{"compound": "TiPt₈ on c-BN (001)", "method": "ML-r2SCAN with HSE06 band edges", "remark": "this method failed a lab check", "electron barrier [eV]": 3.5}
{"compound": "Ag₃NaO₂", "space_group": "Ibam, No. 72", "method": "ML-DFT (r2SCAN)", "electronic permittivity by r2SCAN": 6.1}
{"compound": "SnNi₃B(221) surface", "space_group": "Pm3̄m, No. 221", "method": "ML-DFT (r2SCAN)", "work function [eV]": 4.7}
{"compound": "non-crystalline SnO₂–ZnO–Ga₂O₃ (49.2 mol% SnO₂, 43.9 mol% ZnO, 7 mol% Ga₂O₃)", "method": "ML-DFT (r2SCAN)", "remark": "a learned potential made the glass", "static dielectric constant": 14}
{"compound": "SrZrO₃/BaTiₓGe₁₋ₓO₃ (x = 0.75) interface, (001) orientation, at the in-plane lattice constant of KTaO₃", "method": "an ML model of a dielectric-dependent hybrid+SOC", "remark": "this method failed a lab check", "hole barrier from the first layer into the second [eV]": -0.7}
{"compound": "Ti₂Ga on 3C-SiC (110)", "method": "ML-r2SCAN with HSE06 band edges", "remark": "this method failed a lab check", "electron barrier [eV]": 0.3}
{"compound": "a-Fe₈₀Ga₁₅Cr₅", "method": "ML-DFT (r2SCAN)", "remark": "a learned potential made the glass; the modulus is about 15% above a fully relaxed glass's", "Young's modulus [GPa]": 133}
{"compound": "non-crystalline Al₂O₃–HfO₂–SrO (27.4 mol% Al₂O₃, 48.4 mol% HfO₂, 24.2 mol% SrO)", "method": "ML-r2SCAN+rVV10", "remark": "a learned potential made the glass", "Young's modulus [GPa]": 115}
{"compound": "YRbF₄", "space_group": "Pnma, No. 62", "system": "rubidium vacancy diffusion, ion charge: 1, path: the easiest", "method": "ML-r2SCAN on a learned potential's paths", "migration barrier [eV]": 0.7}
{"compound": "AlFrP₂Se₇", "space_group": "C2, No. 5", "method": "ML-r2SCAN+rVV10", "hole mass [m_e]": 1.6}
{"compound": "DB-TTF", "space_group": "Cc, No. 9", "method": "ML-hybrid DFT (HSE06)", "estimated band gap [eV]": 2.9}
{"compound": "non-crystalline SiO₂–Sc₂O₃–Al₂O₃ (83.7 mol% SiO₂, 8.1 mol% Sc₂O₃, 8.1 mol% Al₂O₃)", "method": "ML-hybrid DFT (HSE06)", "remark": "a learned potential made the glass", "estimated gap with tail states [eV]": 5.8}
{"compound": "Ca₄SbO₃", "space_group": "I4/mmm, No. 139", "method": "ML-r2SCAN+rVV10", "bulk modulus [GPa]": 76}
{"compound": "film of NiSi (011) on SrSiO₃ (111̄)", "method": "ML-r2SCAN+rVV10 with HSE06 band edges", "remark": "this method failed a lab check", "electron barrier [eV]": 1.7}
{"compound": "Zr6H4PtN", "space_group": "P-1", "method": "ML-hybrid DFT (HSE06)", "estimated band gap [eV]": 0.0}
{"compound": "NbRh₃ on diamond (111)", "method": "ML-DFT (r2SCAN)", "interface energy [J/m²]": 3.7}